Machine-learning estimates, not calculations

Ta₄N₅ (001)/CdO (100) junction by ML-estimated r2SCAN+rVV10 (remark: this method failed a lab check: work of separation) → work of separation 2.64 J/m²
ZrSi (111)/Rh (100) junction by ML-estimated r2SCAN+rVV10 → work of separation 5.08 J/m²